At the ML model of a learned potential level, amorphous GeAsTe (atomic ratio Ge:As:Te = 23:16:61) shows a mass density of 5.23 g/cm3.

At the ML-r2SCAN level, AgLa(CO3)2 in C2/c (at 300 K) shows a monoisotopic lattice thermal conductivity of 1.31 W m-1 K-1.

According to ML-r2SCAN, Zr2PdCu in Amm2 has an estimated band-gap energy of 0.00 eV.

At the ML-r2SCAN with hybrid band edges level, 4H-SiC with an a-Bi2O3 overlayer (remark: a learned potential made the glass; this method failed a lab check) shows a conduction band step from 4H-SiC to Bi2O3 of -0.70 eV.

According to ML-r2SCAN+rVV10 with HSE06 band edges, the trigonal BaMg2Sb2(0001)/orthorhombic Mg2SiO4(100) interface has a valence band step from Mg2SiO4 to BaMg2Sb2 of 4.19 eV.

At the ML-r2SCANh level, BeNbNF4 in P4/nmm shows an electronic dielectric constant of 2.90.

At the ML-r2SCAN+rVV10 level, a Re(0001) contact to single-layer PdS2 shows an unrelaxed interfacial cleavage energy of 3.47 J/m².

According to ML-r2SCAN+rVV10, a Ti(0001) contact to single-layer BiOBr has an unrelaxed interfacial cleavage energy of 2.52 J/m².

At the ML-r2SCAN level, the (11-20) surface of Y3SiON3H2 in R3c shows an ionization potential (IP) of 3.85 eV.

According to ML-r2SCAN and r2SCAN+rVV10, K3BP2 in C2/c has an electronic dielectric constant of 4.09.

According to ML-r2SCAN+rVV10, Sr2Zr in P4/nmm has a ΔEf of 0.13 eV per atom.

At the ML-r2SCAN level, MgCo3C in Pm-3m (remark: without LO-TO splitting) shows a highest phonon wavenumber at q = 0 (without LO–TO splitting) of 669 cm⁻¹.